{"compound": "WMnTa", "space_group": "No. 107", "system": "(103) surface", "method": "ML-DFT-r2SCAN", "surface energy γ [J/m²]": 3.02}
{"compound": "RbCd(NO3)Cl2", "space_group": "P63/mmc", "method": "ML-r²SCAN+rVV10, averaged at 300 K", "⟨mh*⟩ [m_e]": 12.0}